Estimated by a model fitted to DFT

We ran estimated r2SCAN+rVV10 on cubic CuI(110) on tetragonal PbClF(001) and found that its work of separation is 0.22 J m⁻².